interface of PbHf0.5Ge0.5O3 with PbSnO3 grown on BaSn0.5Ti0.5O3(001) | an ML model of a dielectric-dependent hybrid + spin-orbit coupling (remark: this method failed a lab check) | electron barrier from the first layer into the second: -0.43 eV
β-In0.25Ga1.75O3/β-Al0.75Ga1.25O3 on β-Sc2O3(001) | an ML model of a dielectric-dependent hybrid + spin-orbit coupling (remark: this method failed a lab check) | electron barrier from the first layer into the second: 0.83 eV
interface of La0.5Y0.5Al0.25Sc0.75O3 with La0.5Y0.5Sc0.5In0.5O3 grown on PbSn0.5Ti0.5O3(001) | an ML model of a dielectric-dependent hybrid + spin-orbit coupling (remark: this method failed a lab check) | electron barrier from the first layer into the second: 0.06 eV
BaZrO3/PbSnO3 on KTaO3(001) | an ML model of a dielectric-dependent hybrid + spin-orbit coupling (remark: this method failed a lab check) | electron barrier from the first layer into the second: -1.32 eV
β-Ga2O3/β-Al1.25Ga0.75O3 on β-Al1.25In0.25Ga0.5O3(010) | an ML model of a dielectric-dependent hybrid + spin-orbit coupling (remark: this method failed a lab check) | electron barrier from the first layer into the second: 1.34 eV
interface of KTa0.25Nb0.75O3 with PbZr0.5Sn0.5O3 grown on AgTa0.25Nb0.75O3(001) | an ML model of a dielectric-dependent hybrid + spin-orbit coupling (remark: this method failed a lab check) | electron barrier from the first layer into the second: 0.96 eV
YAlO3/NaSbO3 on LaAl0.75Sc0.25O3(001) | an ML model of a dielectric-dependent hybrid + spin-orbit coupling (remark: this method failed a lab check) | electron barrier from the first layer into the second: -3.95 eV
LaInO3/BaTiO3 on KNbO3(001) | an ML model of a dielectric-dependent hybrid + spin-orbit coupling (remark: this method failed a lab check) | electron barrier from the first layer into the second: -1.71 eV